Estimated by a model fitted to DFT

With estimated HSE06, we obtain for Li substituting for Al paired with a Te_O substitution in alpha-Al2O3 a binding energy (positive if they attract) (Li_Al(+1) + Te_O(+3) → Li_Al–Te_O(+4)) of 5.25 eV.
With ML-HSE06, we obtain for the 1NN complex of the Li_Hf substitutional defect with an interstitial F atom in monoclinic HfO2 a charge-conserving binding energy for Li_Hf(-3) + F_i(-1) → Li_Hf–F_i(-4) of -0.07 eV.